C9H13IBa3 [P21] was studied in ML-HSE06, where its estimated least direct gap equals 4.34 eV.
Within ML-HSE06, Sr3GdAlO6 [R-3c] is found to have an estimated least direct gap of 5.44 eV.
Within ML-HSE06, Cs6TaTe3SeI3 [R-3m] is found to have an estimated least direct gap of 2.63 eV.
Within ML-r2SCAN+U, MgCoSi2O6 [P-1] is found to have an estimated least direct gap of 3.60 eV.
Sr3VGaBi4O13 [P-1] was studied in ML-HSE06, where its estimated least direct gap equals 3.95 eV.
Within ML-r2SCAN+U, Na3Al2MnO6 [C2/m] is found to have an estimated least direct gap of 1.36 eV.
RaB2O4 [I422] was studied in ML-r²SCAN, where its estimated least direct gap equals 5.12 eV.
Within ML-r²SCAN, RaPbSi2O6 [Cmcm] is found to have an estimated least direct gap of 4.48 eV.